Surrogate-model predictions

estimated r²SCAN+rVV10 predicts that P63/mmc Hf(10-11) on P63/mmc RhTe(10-10) has a work of separation W_sep of 3.55 J/m2. estimated r²SCAN+rVV10 predicts that a film of BaMoO4(001) on PdS2(001) has a work of separation W_sep of 0.47 J/m2.